Surrogate-model predictions for real and hypothetical materials:

NaRaP₃O₉·3H₂O (space group P-1) by ML-r²SCAN0 -> formation energy from the elements -2.07 eV atom⁻¹
Pt3Hf3Re8Se12S16 (space group P-1) by ML-DFT-HSE06 -> estimated energy gap 1.06 eV
Ni/Si(111) stack by ML-DFT-r2SCAN -> energy per unit interface area -1.73 J/m²
crystalline NbZn/a-ZrO₂ interface, with 7 interfacial O atoms per nm² by ML-DFT-r2SCAN (remark: a learned potential made the glass; this method failed a lab check) -> effective gate work function φ_m,eff 4.15 eV
CoHf2S4 (space group C2/m), Co and Hf on each other's sites, charge: 0 by ML-DFT-r2SCAN -> close anti-site pair energy 1.90 eV
ZrRu(100) [Pm-3m]/ThOS(001) [P4/nmm] interface by ML-r²SCAN+rVV10 (remark: this method failed a lab check) -> work of separation (WoS) 2.31 J/m²
In3AlP4 (space group P-43m), Si on P's site by ML-r²SCAN with HSE06 band edges (remark: further charges may be stable) -> trap level E_t − E_v (−1/0) 0.33 eV
amorphous Fe₆₇B₁₈Si₁₅ by ML-DFT-r2SCAN (remark: a learned potential made the glass) -> volumetric mass density 6.83 g/cm^3
Ra3CoTe2O9 (space group Cmcm), (130) surface, from the bulk band edges by ML-r²SCAN+U -> IP 4.02 eV
CoAsP3Ir3S4 (space group P-1) by ML-DFT-r2SCAN -> estimated energy gap 1.02 eV
BiGa/a-SiO₂ interface by ML-DFT-r2SCAN (remark: a learned potential made the glass; this method failed a lab check) -> effective gate work function φ_m,eff 4.08 eV
Fm-3m LiCl(100) on P21/c Co2Al9(101) by ML-r²SCAN+rVV10 (remark: this method failed a lab check) -> work of separation (WoS) 0.41 J/m²
Zr₁₂Mn₂B₃Sb₂S₁₃ (space group P2/m), (10-1) face by ML-DFT-r2SCAN -> surface energy 0.56 J/m²
Mo₃CrIr₁₁Pt (space group Amm2) by ML-DFT-r2SCAN -> estimated energy gap 0.00 eV
Ti₆Al₃Sn₂GeS₃ (space group P4/mmm) by ML-DFT-r2SCAN -> estimated energy gap 0.00 eV
ScB₁₂/SiGe(110) stack by ML-DFT-r2SCAN -> energy per unit interface area 1.39 J/m²
amorphous Al₂O₃–Ta₂O₅–SiO₂ (64.5 mol% Al₂O₃, 17.3 mol% Ta₂O₅, 18.2 mol% SiO₂) by ML-DFT-HSE06 (remark: a learned potential made the glass) -> estimated bandgap with tail states 5.12 eV
amorphous Al₀.₇₆Hf₀.₂₄O₀.₆₅N₀.₆₅ by ML-DFT-r2SCAN (remark: a learned potential made the glass) -> static relative permittivity ε_r 12.9
BaCu₂SnTe₃S (space group P1) by ML-r²SCAN+rVV10 -> bulk elastic modulus 34.5 GPa
Sr₃MgO₄ (space group Pmmm) by ML-DFT-r2SCAN -> direction-averaged coefficient of linear thermal expansion (CLTE) at 300 K 15.7 10⁻⁶/K
BaSr₃Ca₃ (space group R-3) by ML-DFT-r2SCAN -> G-modulus 6.4 GPa
Ac2MoO5 (space group P42/m) by ML-DFT-r2SCAN -> G-modulus 51 GPa
BaCr/a-SiO₂ interface by ML-DFT-r2SCAN (remark: a learned potential made the glass; this method failed a lab check) -> effective gate work function φ_m,eff 2.86 eV
Cs₅Sb₅Te₆Se₄ (space group P4₁) by ML-r²SCAN+rVV10 -> m_h* 2.15 m0
LiTaAg₄Bi₂O₁₁ (space group P4₃), (110) face by ML-DFT-r2SCAN -> IP 5.69 eV
Ni₄Pd₄CuCd (space group P4/mmm) by ML-DFT-r2SCAN -> formation energy from the elements -0.04 eV atom⁻¹
amorphous ZnO–In₂O₃–GeO₂ (59.5 mol% ZnO, 26.6 mol% In₂O₃, 13.9 mol% GeO₂) by ML-DFT-r2SCAN (remark: a learned potential made the glass) -> static relative permittivity ε_r 14.0
Ti₃Au/Si(001) stack, with interfacial Pt by ML-DFT-r2SCAN -> energy per unit interface area -0.25 J/m²
Mg₂HgZn₂Se₅ (space group C2), (11-1) face by ML-DFT-r2SCAN -> IP 6.13 eV
La₃Ni₃Sb₄ (space group I-43d), neutral point defect V(Sb), Sb-rich by ML-DFT-r2SCAN -> defect formation enthalpy ΔH_f 2.71 eV
amorphous Si97Mg3 oxide by an ML model of a learned potential -> volumetric mass density 2.19 g/cm^3
two-layer ZrTeS₄ slab by ML-r²SCAN+rVV10 (remark: this method failed a lab check) -> reversible work of separation per unit interface area 0.254 J/m²